Estimates for ideal, clean interfaces

Crystal	Theory	Remark	Separation work [J m⁻²]
tetragonal TeO2(101)/SiO2(101) [I-42d] stack	ML-predicted r2SCAN+rVV10	-	2.2
Pbcn W2C(111) on Fm-3m Rb2PtCl6(100)	ML-predicted r2SCAN+rVV10	this method failed a lab check: work of separation	1.1
hexagonal LaGa2(0001)/chalcopyrite CuInTe2(110) stack	ML-predicted r2SCAN+rVV10	this method failed a lab check: work of separation	1.8
bcc Cr(110)/orthorhombic YAlO3(100) stack	ML-predicted r2SCAN+rVV10	this method failed a lab check: work of separation	2.1
Pm-3m Ti3AlN(100) on Pn-3m Cu2O(110)	ML-predicted r2SCAN+rVV10	this method failed a lab check: work of separation	3.1
rhombohedral CuInO2(01-12)/cuprite Cu2O(110) stack	ML-predicted r2SCAN+rVV10	-	1.4
A15 Cr3Si(111)/orthorhombic Ta5B6(010) stack	ML-predicted r2SCAN+rVV10	-	5.5
cubic CoSi(111)/rhombohedral ScCl3(0001) stack	ML-predicted r2SCAN+rVV10	this method failed a lab check: work of separation	0.9